# Output of a DFT surrogate for real and hypothetical materials (not simulated directly)

CaAgSi (P-62m), neutral silicon vacancy (VSi), in the silicon-rich limit by ML-r2SCAN -> ΔEf 1.12 eV
Nb3PdC (Cmcm), neutral carbon vacancy (VC), in the carbon-rich limit by ML-r2SCAN -> ΔEf 2.54 eV
RhNiRuGa (P4mm), neutral rhodium vacancy (VRh), in the rhodium-rich limit by ML-r2SCAN -> ΔEf 1.11 eV
MgGa2FeNi2 (R-3m), neutral iron vacancy (VFe), in the iron-rich limit by ML-r2SCAN -> ΔEf 0.33 eV
Bi2Sn2O7 (Cmc21), neutral O vacancy, O-rich by ML-r2SCAN -> ΔEf 3.27 eV
KSrCaLaTe4 (R3m), neutral tellurium vacancy (VTe), in the tellurium-rich limit by ML-r2SCAN+rVV10 -> ΔEf 4.37 eV
LuGa(BO3)2 (R-3), neutral O vacancy, O-rich by ML-r2SCAN -> ΔEf 6.46 eV
C16H18Cs2N4O12V2 (P-1), neutral oxygen vacancy (Vac_O), in the oxygen-rich limit by ML-r2SCAN+rVV10 -> ΔEf 3.44 eV
PbSe (Fm-3m), neutral lead vacancy (VPb), in the lead-rich limit by ML-r2SCAN+rVV10 -> ΔEf 1.89 eV
NaHf2(PO4)3 (R-3c), neutral P vacancy, P-rich by ML-r2SCAN -> ΔEf 13.39 eV
Ca3Ti8S16 (C2/m), neutral titanium vacancy (VTi), in the titanium-rich limit by ML-r2SCAN -> ΔEf 3.24 eV
LaAsSe (Pnma), neutral As vacancy, As-rich by ML-r2SCAN+rVV10 -> ΔEf 1.49 eV